ML-r2SCAN gives Au4PdTi (I4mm) a ratio of bulk to shear moduli (K/G) of 4.1.

ML-r2SCAN predicts that HfTiAg2 (Amm2) has a reflectance at a wavelength of 633 nm of 58 %.